Calculated results with some random noise added

α-Al2O3 in R-3c, Y on Al's site next to a vacancy of O by approximate HSE → transition level above valence band (-1/-2) 7.62 eV
m-HfO2, Si–Lu complex (Si_Hf–Lu_Hf) by approximate HSE → transition level above valence band (0/-1) 0.93 eV